A fitted model's guesses for materials that may not exist (not first-principles results)

compound; space group; theory; mean electron mass [m_e]
monoclinic ScCeK2Se4; P2/m; ML-r2SCAN+rVV10; 1.00
monoclinic Ti6MgAm3Li3O19; P2_1; ML-r2SCAN; 20.0
orthorhombic Sr2Na3SbO6; Imm2; ML-r2SCAN; 0.43
triclinic Cd(CH4N2S)2(SCN)2; P-1; ML-r2SCAN+rVV10; 2.65
monoclinic Mn2Br3F; C2/m; ML-r2SCAN+U+rVV10; 1.60
Sr3Cr2MoO9; P-3m1; ML-r2SCAN+U; 2.05
orthorhombic BeGdCsTe3; Cmcm; ML-r2SCAN; 1.04
triclinic V2TiLiNa2O6; P-1; ML-r2SCAN+U; 3.9
monoclinic Ca6As2Se3; C2/m; ML-r2SCAN+rVV10; 0.52
cubic Ca4SbBr5; Fm-3c; ML-r2SCAN+rVV10; 0.52
monoclinic GdK3As2S8; C2/c; ML-r2SCAN+rVV10; 1.06
Ac3AlSe6; Cmc21; ML-r2SCAN+rVV10; 0.72
trigonal TiBaTeO6; P-31c; ML-r2SCAN; 1.16
TlLaTeS; R-3m; ML-r2SCAN+rVV10; 1.33
triclinic C14H21Br3OS; P-1; ML-r2SCAN+rVV10; 6.0
tetragonal Ca5P8; P4/mmm; ML-r2SCAN+rVV10; 0.56
Mg4Te3Se; P3m1; ML-r2SCAN, over all directions; 0.240
monoclinic C14H15NO3; P2_1; ML-r2SCAN+rVV10; 7.4
orthorhombic BiLu3O7; Cmcm; ML-r2SCAN; 0.57
NiWSiO6; P-1; ML-r2SCAN+U; 4.6
tetragonal Pb4Na4S3O3; P-4b2; ML-r2SCAN, over all directions; 0.46
Ga2Si2Se7; C2; ML-r2SCAN+U; 0.37
Ga3CrO6; R3c; ML-r2SCAN+U; 0.64
tetragonal Ba6PN3; I-42d; ML-r2SCAN+rVV10; 0.57